# Surrogate-model predictions

Y4CdSnSe6S3 in R-3 by ML-r²SCAN+rVV10 and HSE06 → static permittivity 15.2